triclinic Ba<sub>2</sub>B<sub>2</sub>O<sub>5</sub> (space group P-1, #2), barium interstitial (Ba<sub>i</sub>) by ML-HSE06 (remark: further charges may be stable) -> transition level above valence band (+1/0) 4.78 eV
tetragonal Zn<sub>2</sub>OS (space group I-42d, #122), nitrogen replacing sulfur (N<sub>S</sub>) by ML-r²SCAN with HSE06 band edges (remark: further charges may be stable) -> transition level above valence band (+1/0) 0.56 eV
rhombohedral ordered Bi<sub>2</sub>Te<sub>1.5</sub>Se<sub>1.5</sub> (space group R3m, #160), tellurium vacancy (V<sub>Te</sub>) by ML-r²SCAN+rVV10 with HSE06 band edges (remark: further charges may be stable) -> transition level above valence band (+1/0) 0.63 eV
K2UO4 (space group I4/mmm), Nb on U's site by ML-DD-RSH-CAM (remark: further charges may be stable) -> transition level above valence band (+1/0) 2.75 eV
monoclinic As<sub>2</sub>Se<sub>3</sub> (space group C2/m, #12), germanium replacing arsenic (Ge<sub>As</sub>) by ML-DD-RSH-CAM (remark: further charges may be stable) -> transition level above valence band (+1/0) 0.45 eV
tetragonal Ag<sub>2</sub>ZnGeTe<sub>4</sub> (space group I-4, #82), zinc antisite on the silver site (Zn<sub>Ag</sub>) by ML-r²SCAN+rVV10 with HSE06 band edges (remark: further charges may be stable) -> transition level above valence band (+1/0) 0.85 eV
rhombohedral KTbS<sub>2</sub> (space group R-3m, #166), bromine replacing sulfur (Br<sub>S</sub>) by ML-HSE06 (remark: further charges may be stable; 4f levels left out) -> transition level above valence band (+1/0) 3.15 eV
CdNb2O6 (space group P42/mnm), interstitial Nb by ML-DD-RSH-CAM (remark: further charges may be stable) -> transition level above valence band (+1/0) 3.92 eV
triclinic Ag<sub>4</sub>B<sub>9</sub>Se<sub>9</sub> (space group P-1, #2), selenium interstitial (Se<sub>i</sub>) by ML-HSE06 (remark: further charges may be stable) -> transition level above valence band (+1/0) 0.26 eV
triclinic ZnSn<sub>2</sub>O<sub>2</sub>(PO<sub>4</sub>)<sub>2</sub> (space group P-1, #2), aluminum replacing zinc (Al<sub>Zn</sub>) by ML-r²SCAN with HSE06 band edges (remark: further charges may be stable) -> transition level above valence band (+1/0) 4.27 eV
triclinic CSnO<sub>4</sub> (space group P-1, #2), oxygen interstitial (O<sub>i</sub>) by ML-HSE06 (remark: further charges may be stable) -> transition level above valence band (+1/0) 1.39 eV
tetragonal Li<sub>3</sub>AsSe<sub>4</sub> (space group I-42m, #121), selenium vacancy (V<sub>Se</sub>) by ML-HSE06 (remark: further charges may be stable) -> transition level above valence band (+1/0) 0.47 eV
Ba3AlF9 (space group Pnma), O on F's site by ML-HSE06 (remark: further charges may be stable) -> transition level above valence band (+1/0) 1.51 eV
orthorhombic Pa<sub>2</sub>VO<sub>6</sub> (space group Pnnm, #58), hydrogen at an interstitial site (H<sub>i</sub>) by ML-HSE06 (remark: further charges may be stable) -> transition level above valence band (+1/0) 1.14 eV
DyAgO2 (space group R-3m), O vacancy by ML-DD-RSH-CAM (remark: further charges may be stable; 4f levels left out) -> transition level above valence band (+1/0) 2.37 eV
monoclinic Cu<sub>2</sub>CdSnTeSe<sub>3</sub> (space group Cm, #8), indium replacing tin (In<sub>Sn</sub>) by ML-r²SCAN+rVV10 with HSE06 band edges (remark: further charges may be stable) -> transition level above valence band (+1/0) 0.01 eV
tetragonal Ga<sub>2</sub>TeSe<sub>2</sub> (space group I4<sub>1</sub>md, #109), praseodymium replacing gallium (Pr<sub>Ga</sub>) by ML-r²SCAN+rVV10 with HSE06 band edges (remark: further charges may be stable; 4f levels left out) -> transition level above valence band (+1/0) 0.31 eV
rhombohedral HgGa<sub>4</sub>As<sub>4</sub>S (space group R3m, #160), sulfur antisite on the arsenic site (S<sub>As</sub>) by ML-HSE06 (remark: further charges may be stable) -> transition level above valence band (+1/0) 1.09 eV
monoclinic LaV<sub>3</sub>O<sub>9</sub> (space group P2<sub>1</sub>/m, #11), magnesium replacing vanadium (Mg<sub>V</sub>) by ML-r²SCAN with HSE06 band edges (remark: further charges may be stable) -> transition level above valence band (+1/0) 1.51 eV
orthorhombic Rb<sub>2</sub>ZnH<sub>4</sub> (space group Pnma, #62), aluminum replacing zinc (Al<sub>Zn</sub>) by ML-HSE06 (remark: further charges may be stable) -> transition level above valence band (+1/0) 4.15 eV
B3 BeTe, hydrogen at an interstitial site (H<sub>i</sub>) by ML-HSE06 (remark: further charges may be stable) -> transition level above valence band (+1/0) 0.83 eV
monoclinic Be<sub>4</sub>SiN<sub>4</sub> (space group Cm, #8), fluorine replacing nitrogen (F<sub>N</sub>) by ML-DD-RSH-CAM (remark: further charges may be stable) -> transition level above valence band (+1/0) 4.48 eV
SiAs (space group F-43m), O on As's site by ML-HSE06 (remark: further charges may be stable) -> transition level above valence band (+1/0) 0.37 eV
rhombohedral LiSbF<sub>6</sub> (space group R-3, #148), fluorine interstitial (F<sub>i</sub>) by ML-HSE06 (remark: further charges may be stable) -> transition level above valence band (+1/0) 1.49 eV
cubic IrGaS<sub>3</sub> (space group I-43m, #217), sulfur antisite on the iridium site (S<sub>Ir</sub>) by ML-HSE06 (remark: further charges may be stable) -> transition level above valence band (+1/0) 0.62 eV
CuNbO3 (space group C2/m), interstitial H by ML-HSE06 (remark: further charges may be stable) -> transition level above valence band (+1/0) 1.67 eV
monoclinic Al<sub>8</sub>Sb<sub>2</sub>Te<sub>3</sub>As<sub>2</sub>Se<sub>3</sub> (space group Pm, #6), aluminum interstitial (Al<sub>i</sub>) by ML-r²SCAN+rVV10 with HSE06 band edges (remark: further charges may be stable) -> transition level above valence band (+1/0) 1.61 eV
rhombohedral KLuS<sub>2</sub> (space group R-3m, #166), bromine replacing sulfur (Br<sub>S</sub>) by ML-HSE06 (remark: further charges may be stable) -> transition level above valence band (+1/0) 3.26 eV
orthorhombic Ba<sub>6</sub>Sr<sub>5</sub>Ca<sub>4</sub>Bi<sub>10</sub> (space group Cmc2<sub>1</sub>, #36), bismuth vacancy (V<sub>Bi</sub>) by ML-DD-RSH-CAM (remark: further charges may be stable) -> transition level above valence band (+1/0) 0.98 eV
monoclinic YZnB<sub>5</sub>O<sub>10</sub> (space group P2<sub>1</sub>/c, #14), oxygen vacancy (V<sub>O</sub>) by ML-HSE06 (remark: further charges may be stable) -> transition level above valence band (+1/0) 3.60 eV
triclinic ordered Al<sub>0.25</sub>Ga<sub>1.75</sub>O<sub>3</sub> (space group P-1, #2), nitrogen replacing oxygen (N<sub>O</sub>) by ML-r²SCAN with HSE06 band edges (remark: further charges may be stable) -> transition level above valence band (+1/0) 1.15 eV
trigonal BaMg<sub>5</sub>As<sub>4</sub> (space group P-3m1, #164), aluminum replacing magnesium (Al<sub>Mg</sub>) by ML-r²SCAN with HSE06 band edges (remark: further charges may be stable) -> transition level above valence band (+1/0) 1.37 eV